Crystal	Symmetry	Functional	Stiffness matrix element C66 [GPa]
C22H24N2O6Tc	No. 1	ML-r2SCAN+rVV10	5.4
CaFeV4O12	No. 1	ML-r2SCAN+U	27.1
Sb2MgIn2	No. 127	ML-r²SCAN	16.6
C22H26V4O4	No. 2	ML-r2SCAN+rVV10	9.0